Surrogate-model predictions (not simulated directly):

Crystal; Space group; System; Theory; Remark; Result
triclinic BiCl2H2Li7O6 (100); P-1, triclinic; -; ML-r2SCAN; -; ionization potential 5.99 eV
Nb3Hf/Al2O3 interface, interfacial oxygen 2 nm⁻²; -; -; ML-r2SCAN; "a learned potential made the glass; this method failed a lab check"; effective work function 3.83 eV
Mo3S4 on CdZnTe2(001); -; -; ML-r2SCAN; -; interface energy 0.56 J/m²
amorphous Ga19Sb20Si61; -; -; an ML model of a learned potential; -; density 4.36 g/cm³
hexagonal H3LiNO3P; P6_3, hexagonal; -; ML-HSE06; -; electronic permittivity 2.44
tetragonal F8PdZr; P4_2/m, tetragonal; -; ML-r2SCAN+rVV10; -; bulk modulus 49.6 GPa
a-Si-Ca-Y-O-N (cation ratio Si:Ca:Y = 58:37:5, N/(N+O) = 0.47); -; -; ML-r2SCAN+rVV10; a learned potential made the glass; formation energy -2.30 eV/atom
Y2MgPt4Ga3; P-4m2; -; ML-r2SCAN; -; bulk modulus 128 GPa
hexagonal Au2In3Mg2Sn10; P6mm, hexagonal; -; ML-r2SCAN+rVV10; -; bulk modulus 52 GPa
hexagonal AlCu3GaZn3; P6_3/mmc, hexagonal; -; ML-r2SCAN; -; estimated band gap 0.00 eV
β-(AlxGa1−x)2O3 (x = 0.375)/β-Al0.75In0.5Ga0.75O3 on β-Al1.25Ga0.75O3(−201); -; -; an ML model of a dielectric-dependent hybrid+SOC; this method failed a lab check; electron barrier from the first layer into the second -0.56 eV
a-Si-Al-O-N (cation ratio Si:Al = 82:18, N/(N+O) = 0.63); -; -; ML-r2SCAN+rVV10; a learned potential made the glass; density 2.91 g/cm³
V3Hf/Al2O3 interface; -; -; ML-r2SCAN; "a learned potential made the glass; this method failed a lab check"; effective work function 3.65 eV
rhombohedral Ir2O10W3; R3m, rhombohedral; -; ML-r2SCAN+U; -; mean linear thermal expansion at 300 K 2.8 ppm/K
monoclinic InNbO5Sr; C2/c, monoclinic; -; ML-r2SCAN+rVV10; -; formation energy -2.73 eV per atom
tetragonal H2NaO2Rb; I4/mcm, tetragonal; -; ML-r2SCAN and r2SCAN+rVV10; -; static dielectric constant 7.8
MgSe1−xTex (x = 0.875)/ZnTe on In0.875Al0.125As(001); -; -; ML-HSE06+SOC; this method failed a lab check; hole barrier from the first layer into the second -0.67 eV
orthorhombic Hf2IO14Se4; Fdd2, orthorhombic; -; ML-r2SCAN+rVV10; -; mean electron effective mass 8.0 electron masses
B2 TbMg(111) on rhombohedral AgScO2(01-12); -; -; ML-r2SCAN+rVV10; this method failed a lab check; work of separation 2.75 J/m²
triclinic Cl14Fe3Tl6; P1, triclinic; -; ML-r2SCAN+U+rVV10; -; hole mass 9.3 m_e
triclinic AsBaIrSe6; P-1, triclinic; -; ML-HSE06; -; electronic permittivity 8.9
monoclinic BiCrOSe3Zn; Cm, monoclinic; -; ML-r2SCAN+rVV10; -; formation energy -0.92 eV per atom
tetragonal BaMg2S4Zn; I-4, tetragonal; -; ML-HSE06; -; estimated band gap 3.51 eV
RbIrPbH6; P3m1; (01-11) surface; ML-r2SCAN; -; adsorption energy of F by r2SCAN -0.31 eV
monolayer SnS2 on Pb(100); -; -; ML-r2SCAN+rVV10; -; unrelaxed work of separation 0.46 J/m²
orthorhombic GeNNa3; Immm, orthorhombic; -; ML-r2SCAN; -; bulk modulus 27.8 GPa
a-W–Si (57 at.% W and 43 at.% Si); -; -; ML-r2SCAN; a learned potential made the glass; density 13.16 g/cm³
bilayer of VS2Br2; -; -; ML-r2SCAN+rVV10; this method failed a lab check; work of separation 0.220 J/m²
LaMoO4; P2/c; -; ML-r2SCAN; -; bulk modulus 143 GPa
monoclinic Ag2Ca8In24TiW3; Pm, monoclinic; -; ML-r2SCAN; -; plasma frequency 2.49 eV
cubic SrO(100) on cubic MgTe2(100); -; -; ML-r2SCAN+rVV10; this method failed a lab check; work of separation 0.34 J/m²
tetragonal AlV5Zr4; P4/mmm, tetragonal; -; ML-r2SCAN; -; bulk modulus 99 GPa